Estimates, from a fitted model

Rb2ZnGeSe4 (#121): ML-estimated lattice constant c = 0.512 nm